Surrogate-model predictions for possibly hypothetical materials (not simulated directly):

Q: What does ML-r2SCAN+rVV10 give for lithium sulfate (Li2SO4) (space group P21/c)?
A: The bulk elastic modulus is 39 GPa.

Q: What does ML-r2SCAN+rVV10 with HSE06 band edges give for a film of TaB2(10-11) on ferroelectric orthorhombic ZrO2(100) (remark: this method failed a lab check)?
A: The n-type barrier height is 1.4 eV.

Q: What does ML-r2SCAN with HSE06 band edges give for Br(O) in silver ditungstate (Ag2W2O7) (space group P-1) (remark: further charges may be stable)?
A: The (0/+) defect level above the top of the valence band is 2.1 eV.

Q: What does ML-r²SCAN give for Mg6In20GaCu18Ru3 (space group Pnma)?
A: The Drude plasma energy ħΩ_p is 3.6 eV.

Task: estimate the ML-r²SCAN result for a (410)-oriented surface of O4SbZr5 (space group Pmma).
Answer: WF 3.5 eV

Task: estimate the ML-r²SCAN result for FePt3 (space group I4/mmm).
Answer: Drude plasma energy ħΩ_p 5.1 eV

Q: What does ML-HSE06 with spin-orbit coupling where it matters, over all directions give for AlReSn (space group I4mm)?
A: The electron band mass is 0.3 m_e.

Task: estimate the ML-DD-r2SCANH result for Be3Cd3LuS14V6 (space group P1).
Answer: estimated Eg 1.3 eV

Task: estimate the ML-r²SCAN result for CaO3Pt (space group R3c) (at 300 kelvin).
Answer: κL (isotopically pure) 16 W/mK

Task: estimate the ML-r²SCAN result for amorphous Sn60Al22In18 oxide (remark: a learned potential made the glass).
Answer: total dielectric constant (electronic + ionic) 14

Task: estimate the ML-r²SCAN result for the (011) surface of HfZrV4 (space group F222).
Answer: surface energy σ 2.1 J/m2

Q: What does ML-r2SCAN+rVV10 give for Be4Cu2SiGe2O12 (space group R-3m)?
A: The bulk elastic modulus is 206 GPa.

Q: What does ML-r²SCAN give for LuZnGaNiO5 (space group Pnma)?
A: The mh* is 2.0 m_e.

Q: What does ML-r2SCAN with HSE06 band edges give for Ho on Sr's site in Sr4Ta2O9 (space group P63/m) (remark: further charges may be stable; 4f levels left out)?
A: The (0/+) defect level above the top of the valence band is 5.0 eV.

Task: estimate the ML-HSE result for GaBi4SbIr2Se6S6 (space group P-1).
Answer: estimated Eg 1.2 eV

Q: What does ML-r2SCAN with HSE06 band edges give for N vacancy in La2Mg3N4 (space group C2/c) (remark: further charges may be stable)?
A: The (−/0) defect level above the top of the valence band is 2.6 eV.

Q: What does ML-r²SCAN give for a (2-1-12)-oriented surface of La2O6Pb (space group P-31m)?
A: The surface energy σ is 0.7 J/m2.

Task: estimate the ML-r2SCAN+rVV10 result for B3La2P12Sc6Y (space group P-3m1).
Answer: bulk elastic modulus 102 GPa

Q: What does ML-HSE06 with spin–orbit coupling give for In0.5625Al0.125Ga0.3125As/CdSe on InP(001) (remark: this method failed a lab check)?
A: The conduction band discontinuity ΔEc (positive if higher in CdSe) is -0.1 eV.

Task: estimate the ML-r²SCAN result for antiperovskite CInY3.
Answer: ρ(300 K) 66 micro-ohm cm

Q: What does ML-r2SCAN+U give for FeGa3O6 (space group R3) (remark: without LO-TO splitting)?
A: The maximum zone-center phonon frequency (no LO-TO splitting) is 685 cm^-1.

Q: What does ML-r²SCAN give for a (111)-oriented surface of CoIrV6 (space group Pm-3)?
A: The WF is 3.9 eV.

Task: estimate the ML-r²SCAN result for a (0001)-oriented surface of CHgNbZr (space group P-3m1).
Answer: surface energy σ 1.1 J/m2

Q: What does ML-r²SCAN give for Ag2O7Si3 (space group Cmc21) (remark: without LO-TO splitting)?
A: The maximum zone-center phonon frequency (no LO-TO splitting) is 1167 cm^-1.